* a-Al-Nb-Hf-Ti-O (cation ratio Al:Nb:Hf:Ti = 51:21:16:12): ML-r2SCAN (remark: a learned potential made the glass) total dielectric constant (electronic + ionic) 15.1
* amorphous Sn79Ga17Hf4 oxide: ML-r2SCAN (remark: a learned potential made the glass) total dielectric constant (electronic + ionic) 14.4
* amorphous Ta21Ag79: ML-r2SCAN (remark: a learned potential made the glass) total dielectric constant (electronic + ionic) 18.4
* amorphous germanium-antimony-selenium-sulfur (12 at.% Ge, 19 at.% Sb, 44 at.% Se and 25 at.% S): ML-r2SCAN (remark: a learned potential made the glass) total dielectric constant (electronic + ionic) 13.2
* amorphous Sb59S41: ML-r2SCAN (remark: a learned potential made the glass) total dielectric constant (electronic + ionic) 29.6
* amorphous Ti-doped ZnO (11 cation % Ti): ML-r2SCAN (remark: a learned potential made the glass) total dielectric constant (electronic + ionic) 14.0
* amorphous Zn69Y31 oxynitride with 48% N: ML-r2SCAN (remark: a learned potential made the glass) total dielectric constant (electronic + ionic) 17.2
* amorphous Co39Al32W23La6 oxide: ML-r2SCAN (remark: a learned potential made the glass) total dielectric constant (electronic + ionic) 11.3